Estimates from a network trained on simulations for possibly hypothetical materials (not calculations):

ML-HSE06 + SOC gives InAs0.75P0.25/In0.25Al0.75Sb on Al0.5625Ga0.4375Sb(001) (remark: this method failed a lab check) a conduction band offset Ec(second layer) − Ec(first layer) of 1.34 eV. ML-DFT (r2SCAN) predicts that YOF [P21/c] has an effective mass of a hole (m*h) of 2.59 m₀.